amorphous Ti40Mo31Ge29 oxide / ML-r²SCAN+rVV10 (remark: a learned potential made the glass) / density: 4.19 g/cm³
Ge₀.₇₃Si₀.₂₇O₂ glass / ML-r²SCAN+rVV10 (remark: a learned potential made the glass) / density: 3.25 g/cm³
Hf₀.₈₃Sr₀.₁₂Y₀.₀₅O₁.₈₆ glass / ML-r²SCAN+rVV10 (remark: a learned potential made the glass) / density: 8.62 g/cm³
Ge₀.₈Zn₀.₁₁Sc₀.₀₉O₁.₈₅ glass / ML-r²SCAN+rVV10 (remark: a learned potential made the glass) / density: 4.05 g/cm³
Ta₀.₃₇W₀.₁₃Te₀.₅ glass / ML-r²SCAN+rVV10 (remark: a learned potential made the glass) / density: 9.80 g/cm³
Ge₀.₀₅As₀.₁₇Te₀.₇₈ glass / ML-r²SCAN+rVV10 (remark: a learned potential made the glass) / density: 5.52 g/cm³
Si₀.₈₄Al₀.₁₆O₁.₉₂ glass / ML-r²SCAN+rVV10 (remark: a learned potential made the glass) / density: 2.28 g/cm³
Hf₀.₄₆Si₀.₃₃La₀.₂₁O₁.₈₉ glass / ML-r²SCAN+rVV10 (remark: a learned potential made the glass) / density: 6.42 g/cm³
Al₀.₉₆Hf₀.₀₄O₁.₅₂ glass / ML-r²SCAN+rVV10 (remark: a learned potential made the glass) / density: 3.54 g/cm³
amorphous P7S78Se15 / ML-r²SCAN+rVV10 (remark: a learned potential made the glass) / density: 2.33 g/cm³
amorphous Zr51Al19Te15Zn15 oxide / ML-r²SCAN+rVV10 (remark: a learned potential made the glass) / density: 5.13 g/cm³
glassy Al₀.₇₈Si₀.₁₁B₀.₁₁ / ML-DFT (r2SCAN) (remark: a learned potential made the glass) / density: 3.42 g/cm³
amorphous Sb16Ag2Se82 / ML-r²SCAN+rVV10 (remark: a learned potential made the glass) / density: 4.77 g/cm³
lanthanum calcium oxynitride glass (Ca/(La+Ca) = 0.09, N/(N+O) = 0.6) / ML-r²SCAN+rVV10 (remark: a learned potential made the glass) / density: 5.82 g/cm³
La₀.₈₃Si₀.₁₁Al₀.₀₆O₁.₅₅ glass / ML-r²SCAN+rVV10 (remark: a learned potential made the glass) / density: 5.84 g/cm³
glassy W₀.₇₅Al₀.₂₂Mg₀.₀₃ / ML-DFT (r2SCAN) (remark: a learned potential made the glass) / density: 15.00 g/cm³